# Values estimated by a neural network for real and hypothetical materials

At the ML-r2SCAN+rVV10 with HSE06 band edges level, ScSb(100) on top of SnO$_2$(100) (remark: this method failed a lab check) shows an electron barrier of -0.5 eV.
According to ML-DFT (r2SCAN), CuC$_2$N$_3$ (No. 187) has a shear modulus of 12 GPa.
According to ML-r2SCAN+rVV10 with HSE06 band edges, Bi(0001) on top of CaSb$_2$O$_6$(10$\bar{1}$1) (remark: this method failed a lab check) has an electron barrier of 0.9 eV.
According to an ML model of a dielectric-dependent hybrid with spin–orbit coupling, β-AlIn0.5Ga0.5O3/β-Al1.25In0.25Ga0.5O3 on β-Ga2O3(−201) (remark: this method failed a lab check) has a hole barrier from the first layer into the second of 0.4 eV.
According to ML-r2SCAN+rVV10, Rh(001) deposited on Li$_2$O(110) (antifluorite structure) (remark: this method failed a lab check) has a work of separation of 1.6 J/m².
At the ML-HSE06 with spin–orbit coupling level, the junction between Hg$_{0.0625}$Zn$_{0.0625}$Mg$_{0.875}$Te and Hg$_x$Cd$_{1-x}$Te (x = 0.625), coherently strained to (001)-oriented CdTe (remark: this method failed a lab check) shows a hole barrier from the first layer into the second of -0.8 eV.
According to ML-hybrid DFT (HSE06), C$_{14}$H$_{30}$N$_2$O$_{14}$ (No. 2) has a predicted band gap of 6.3 eV.
At the ML-r2SCAN with hybrid band edges level, amorphous Tb$_{0.8}$Ti$_{0.2}$O$_{1.6}$ deposited on MoS$_2$ monolayer (remark: a learned potential made the glass; this method failed a lab check; 4f levels left out) shows an electron barrier of 3.1 eV.
At the ML-r2SCAN+rVV10 level, LuYCl6 (P-3) shows a mean electron effective mass of 2.7 m_e.
According to ML-DFT (LDA), the (210) surface of Sn$_6$Ni$_3$In$_3$Al$_3$Te (No. 123) has a work function of 4.4 eV.
At the ML-DFT (r2SCAN) level, a Ni$_4$B$_3$/InAlAs$_2$(001) stack shows an interface energy of 1.3 J/m².
At the ML-r2SCAN+rVV10 level, the (112) surface of In$_4$BaO$_7$ (No. 63) shows an ionization energy of 5.6 eV.